Surrogate-model predictions

Q: What does ML-predicted r²SCAN+rVV10 give for Fe(110) on MoN(10−10) (δ-MoN structure) (remark: this method has passed no lab check, and failed one on pairs that react)?
A: The W_sep is 3.49 J/m^2.

Q: What does ML-predicted r²SCAN+rVV10 give for spinel MgIn₂S₄(100) grown on antiperovskite Sr₃BiN(110)?
A: The W_sep is 1.38 J/m^2.

Q: What does ML-predicted r²SCAN+rVV10 give for orthorhombic BaPd(010) grown on hexagonal Ta₂GaC(0001)?
A: The W_sep is 1.42 J/m^2.

Q: What does ML-predicted r²SCAN+rVV10 give for Fm-3m Rh(100) on C2/c SrAl4O7(110) (remark: this method failed a lab check: work of separation)?
A: The W_sep is 1.72 J/m^2.

Q: What does ML-predicted r²SCAN+rVV10 give for monoclinic Ir₄Si₅(100) grown on trigonal PtS₂(0001) (remark: this method failed a lab check: work of separation)?
A: The W_sep is 1.27 J/m^2.

Q: What does ML-predicted r²SCAN+rVV10 give for Li(110) on Hf-terminated SrHfO₃(010) (remark: this method failed a lab check: a work of adhesion's change between two substrates)?
A: The W_sep is 1.14 J/m^2.

Task: estimate the ML-predicted r²SCAN+rVV10 result for A15 Nb₃Au(110) grown on rhombohedral RbIO₃(11-20) (remark: this method failed a lab check: work of separation).
Answer: W_sep 4.53 J/m^2

Task: estimate the ML-predicted r²SCAN+rVV10 result for P63/mmc Tc(0001) on Fm-3m Au(111).
Answer: W_sep 3.38 J/m^2

Q: What does ML-predicted r²SCAN+rVV10 give for Fm-3m Ir(100) on Pbcn Mo2C(010)?
A: The W_sep is 5.62 J/m^2.

Task: estimate the ML-predicted r²SCAN+rVV10 result for trigonal Co₂AlSi₂(0001) grown on hexagonal Ni₃N(0001).
Answer: W_sep 4.27 J/m^2

Q: What does ML-predicted r²SCAN+rVV10 give for cubic Cu₃NbS₄(100) grown on tetragonal K₂HgO₂(001)?
A: The W_sep is 0.79 J/m^2.

Q: What does ML-predicted r²SCAN+rVV10 give for tetragonal Hf₂Si(001) grown on orthorhombic CaAg(010)?
A: The W_sep is 1.92 J/m^2.